Rough figures, taken from calculations and perturbed at random.

When H_i-V_Se in 2H-WSe2 is treated with approximate HSE06 hybrid DFT, the binding energy Eb (energy released on pairing) for neutral defects is about 1.6 eV.
Checked the approximate HSE06 hybrid DFT binding energy Eb (energy released on pairing) for neutral defects for C_N-B_Ga in wurtzite GaN and got about 0.2 eV.
Method: approximate HSE06 hybrid DFT; property: binding energy Eb (energy released on pairing) for neutral defects; structure: P on Se's site next to a vacancy of W in 2H-WSe2 (P63/mmc) (remark: P_Se–v_W(0) can rearrange into a lower defect; P_Se–v_W can rearrange into a lower defect); value: 0.99 eV.
Question: For Ba on Hf's site next to S on O's site in monoclinic HfO2 (P21/c) (remark: the host may rearrange around Ba_Hf(0)), what is the binding energy Eb (energy released on pairing) for neutral defects in approximate HSE06 hybrid DFT? Answer: about 3.31 eV.
Density functional theory with approximate HSE06 hybrid DFT puts the binding energy Eb (energy released on pairing) for neutral defects for La_Al-C_O in sapphire (Al2O3) at 0.23 eV.
At the approximate HSE06 hybrid DFT level, the binding energy Eb (energy released on pairing) for neutral defects for Si_Hf-Si_Hf in monoclinic HfO2 is about 0.77 eV.
The predicted binding energy Eb (energy released on pairing) for neutral defects for V_F-O_F in cubic CaF2, using approximate HSE06 hybrid DFT, is about 4.28 eV.
What does approximate HSE06 hybrid DFT give for the binding energy Eb (energy released on pairing) for neutral defects of N_O-F_O in ordered Hf0.5Zr0.5O2 (#7, an ordered alloy)? about 3.9 eV.
Based on approximate HSE06 hybrid DFT, the binding energy Eb (energy released on pairing) for neutral defects for H_i-Mg_Si in β-Si3N4 (#176) is estimated at 4.47 eV.
